Surrogate-model predictions

With estimated r²SCAN+rVV10, we obtain for a film of hexagonal Hf5Al3N(10-11) on tetragonal CuAl2(211) a separation work of 3.14 J m-2.
Calculations on Y(0001)/Y2SiO5(001) with estimated r²SCAN+rVV10 (remark: this method failed a lab check: a work of adhesion's change between two substrates) yield an ideal work of separation (W_sep) of 1.52 J m-2.
Calculations on K(110)/TaB(101) with estimated r²SCAN+rVV10 (remark: this method has passed no lab check, and failed one on pairs that react) yield an ideal work of separation (W_sep) of 1.04 J m-2.
Calculations on a film of orthorhombic PtSi(101) on cubic HfRu(110) with estimated r²SCAN+rVV10 yield a separation work of 3.83 J m-2.